Surrogate-model predictions

Fm-3m Co2FeSi(110) on Fddd SrN6(113)
functional: ML-predicted r2SCAN+rVV10
remark: this method failed a lab check: work of separation
interfacial work of separation: 0.75 J m-2

Im-3m Fe(100) on P4/mbm V3B2(110)
functional: ML-predicted r2SCAN+rVV10
interfacial work of separation: 5.38 J m-2

Fm-3m Au(110) on Fd-3m Gd2Sn2O7(110)
functional: ML-predicted r2SCAN+rVV10
remark: this method failed a lab check: work of separation
interfacial work of separation: 0.84 J m-2

Pnma MoGe2(100) on P63/mmc Sr(10-10)
functional: ML-predicted r2SCAN+rVV10
interfacial work of separation: 2.14 J m-2